Machine-learning estimates, not calculations

Ti₃B₄(001) (Immm)/YSi₂(101̄0) (P6/mmm) interface by surrogate r2SCAN+rVV10 -> work of separation 3.04 J/m^2
Y₂C(101̄4) (R3̄m)/Nb(100) (Im3̄m) interface by surrogate r2SCAN+rVV10 -> work of separation 2.51 J/m^2
Ti₃AlN(110) (Pm3̄m)/LaLuO₃(100) (Pnma) interface by surrogate r2SCAN+rVV10 (remark: this method failed a lab check: work of separation) -> work of separation 2.39 J/m^2
interface between Pt(111) and V₂C(111) by surrogate r2SCAN+rVV10 (remark: this method has passed no lab check, and failed one on pairs that react) -> work of separation 4.55 J/m^2
HfO₂(110) (Pca2₁)/Ho₂O₃(110) (Ia3̄) interface by surrogate r2SCAN+rVV10 -> work of separation 3.2 J/m^2
Cu₃TaSe₄(100) (P4̄3m)/SrO(100) (Fm3̄m) interface by surrogate r2SCAN+rVV10 -> work of separation 0.92 J/m^2
Al(100) (Fm3̄m)/CuI(111)B (F4̄3m) interface by surrogate r2SCAN+rVV10 (remark: this method failed a lab check: work of separation) -> work of separation 0.59 J/m^2
W(111) (Im3̄m)/Zr₅Te₄(110) (I4/m) interface by surrogate r2SCAN+rVV10 -> work of separation 2.19 J/m^2
interface between Al(111) and LaGaO₃(100) by surrogate r2SCAN+rVV10 (remark: this method failed a lab check: a work of adhesion's change between two substrates) -> work of separation 1.36 J/m^2
TaO₂(100) (P4₂/mnm)/Ba₂CaWO₆(101) (I4/m) interface by surrogate r2SCAN+rVV10 (remark: this method failed a lab check: work of separation) -> work of separation 1.56 J/m^2
NbRh₃(100) (Pm3̄m)/RhSi(110) (P2₁3) interface by surrogate r2SCAN+rVV10 -> work of separation 4.11 J/m^2
NbAs₂(001) (C2/m)/BaGeO₃(001) (P2₁2₁2₁) interface by surrogate r2SCAN+rVV10 (remark: this method failed a lab check: work of separation) -> work of separation 1.3 J/m^2
Ca₃PN(100) (Pm3̄m)/MgF₂(100) (P4₂/mnm) interface by surrogate r2SCAN+rVV10 -> work of separation 0.93 J/m^2
Ni₃Ge(111) (Pm3̄m)/Ca₂ZnN₂(001) (I4/mmm) interface by surrogate r2SCAN+rVV10 (remark: this method failed a lab check: work of separation) -> work of separation 1.22 J/m^2
Ti(101̄1) (P6₃/mmc)/YAlO₃(100) (Pnma) interface by surrogate r2SCAN+rVV10 (remark: this method failed a lab check: work of separation) -> work of separation 2.62 J/m^2
LaTe(100) (Fm3̄m)/Nb₃Au(100) (Pm3̄n) interface by surrogate r2SCAN+rVV10 -> work of separation 1.83 J/m^2
Ta₄N₅(100) (I4/m)/ThRh₃(100) (Pm3̄m) interface by surrogate r2SCAN+rVV10 -> work of separation 4.06 J/m^2
YCo₅(101̄0) (P6/mmm)/Ta(110) (Im3̄m) interface by surrogate r2SCAN+rVV10 -> work of separation 4.97 J/m^2
TaGe₂(0001) (P6₂22)/NbAs₂(101̄) (C2/m) interface by surrogate r2SCAN+rVV10 -> work of separation 2.01 J/m^2
interface between RuAl(110) and Ca-terminated CaTiO₃(010) by surrogate r2SCAN+rVV10 (remark: this method failed a lab check: a work of adhesion's change between two substrates) -> work of separation 1.08 J/m^2
Mo₅Si₃(110) (I4/mcm)/V₃Si(110) (Pm3̄n) interface by surrogate r2SCAN+rVV10 -> work of separation 5.58 J/m^2
Pt₅Se₄(001) (P2₁/c)/LaRh₂(110) (Fd3̄m) interface by surrogate r2SCAN+rVV10 -> work of separation 2.52 J/m^2
Fm-3m TiC(100) on Fm-3m LaH2(110) by surrogate r2SCAN+rVV10 -> work of separation 1.44 J/m^2
Fe₂B(001) (I4/mcm)/ZnO(101̄0) (P6₃mc) interface by surrogate r2SCAN+rVV10 (remark: this method failed a lab check: work of separation) -> work of separation 1.73 J/m^2
Fd-3m HfMo2(110) on P-43m Cu3NbS4(100) by surrogate r2SCAN+rVV10 (remark: this method failed a lab check: work of separation) -> work of separation 2.85 J/m^2
NiTe₂(0001) (P3̄m1)/Tc(101̄0) (P6₃/mmc) interface by surrogate r2SCAN+rVV10 -> work of separation 2.44 J/m^2
PdTe(101̄0) (P6₃/mmc)/CuGaS₂(101) (I4̄2d) interface by surrogate r2SCAN+rVV10 (remark: this method failed a lab check: work of separation) -> work of separation 0.62 J/m^2
MgF₂(100) (P4₂/mnm)/BiOF(001) (P4/nmm) interface by surrogate r2SCAN+rVV10 -> work of separation 0.62 J/m^2
Mo₂N(100) (I4₁/amd)/ThRh₃(110) (Pm3̄m) interface by surrogate r2SCAN+rVV10 -> work of separation 3.97 J/m^2
TiAl₃(112) (I4/mmm)/NiAs(101̄0) (P6₃/mmc) interface by surrogate r2SCAN+rVV10 -> work of separation 2.21 J/m^2
Y₃Ge₅(001) (Fdd2)/MgAu(111) (Pm3̄m) interface by surrogate r2SCAN+rVV10 -> work of separation 1.69 J/m^2
Pt(111) (Fm3̄m)/Ba₂MgWO₆(111) (Fm3̄m) interface by surrogate r2SCAN+rVV10 (remark: this method failed a lab check: work of separation) -> work of separation 1.32 J/m^2